Estimates from a network trained on simulations for real and hypothetical materials (not simulated directly)

compound & symmetry & method & result \\
\hline
Ca3 Ga2 & P4/mbm & ML-r²SCAN & shear modulus of elasticity 19 GPa \\
Hf1 O8 Sr6 & Fd3̄m & ML-r²SCAN+U & incompressibility 93 GPa \\